Estimated by a model fitted to DFT

{"formula": "Pm-3m NbIr3(100) on top of I-42d copper indium telluride (001)", "xc": "surrogate r²SCAN+rVV10", "remark": "this method failed a lab check: work of separation", "work of interfacial separation [J m⁻²]": 3}
{"formula": "Re(0001) on WO3(−101) (monoclinic tungsten trioxide structure)", "xc": "surrogate r²SCAN+rVV10", "remark": "this method failed a lab check: a work of adhesion's change between two substrates", "work of separation (WoS) [J m⁻²]": 1}
{"formula": "P6_3/mmc zinc(0001) on top of P3_121 selenium(10-10)", "xc": "surrogate r²SCAN+rVV10", "remark": "this method failed a lab check: work of separation", "work of interfacial separation [J m⁻²]": 0.6}
{"formula": "Fdd2 Ba3P4(110) on top of P2_1/c neodymium diselenide (100)", "xc": "surrogate r²SCAN+rVV10", "work of interfacial separation [J m⁻²]": 0.7}
{"formula": "Pnnm copper diselenide (001) on top of I4/mcm Zr2Ni(101)", "xc": "surrogate r²SCAN+rVV10", "work of interfacial separation [J m⁻²]": 4.1}
{"formula": "Pm-3m ZrIr3(100) on Pnma BaH2(001)", "xc": "surrogate r²SCAN+rVV10", "remark": "this method failed a lab check: work of separation", "work of interfacial separation [J m⁻²]": 2.4}
{"formula": "Pm-3m TmTl(100) on top of Pm-3m TbZn(100)", "xc": "surrogate r²SCAN+rVV10", "work of interfacial separation [J m⁻²]": 3.5}
{"formula": "Fm-3m scandium dodecaboride (110) on top of P-6m2 tungsten carbide (11-20)", "xc": "surrogate r²SCAN+rVV10", "work of interfacial separation [J m⁻²]": 4.6}
{"formula": "I4/mmm Mn2Au(001) on Pm-3n Nb3Au(100)", "xc": "surrogate r²SCAN+rVV10", "work of interfacial separation [J m⁻²]": 3.7}
{"formula": "P-6m2 zirconium monotelluride (10-10) on top of P6_3/mmc titanium aluminum carbide 312 (0001)", "xc": "surrogate r²SCAN+rVV10", "work of interfacial separation [J m⁻²]": 2.7}
{"formula": "Im-3m vanadium(100) on top of Pnma dicalcium germanide (100)", "xc": "surrogate r²SCAN+rVV10", "remark": "this method failed a lab check: work of separation", "work of interfacial separation [J m⁻²]": 1.6}
{"formula": "P6_3/mcm pentatitanium trisilicide (10-10) on top of P2_13 PtAl(100)", "xc": "surrogate r²SCAN+rVV10", "work of interfacial separation [J m⁻²]": 3.6}
{"formula": "Pm-3m NbIr3(111) on top of P6_3/mmc magnesium(10-10)", "xc": "surrogate r²SCAN+rVV10", "work of interfacial separation [J m⁻²]": 3.1}
{"formula": "Fm-3m magnesium oxide (100) on top of P-4m2 AlInAs2(100) [zincblende (110)]", "xc": "surrogate r²SCAN+rVV10", "work of interfacial separation [J m⁻²]": 0.6}
{"formula": "Fm-3m lead(111) on top of P-3m1 platinum diselenide (0001)", "xc": "surrogate r²SCAN+rVV10", "work of interfacial separation [J m⁻²]": 0.6}
{"formula": "Fd-3m YRh2(100) on P4/mmm CoPt(001)", "xc": "surrogate r²SCAN+rVV10", "work of interfacial separation [J m⁻²]": 4.2}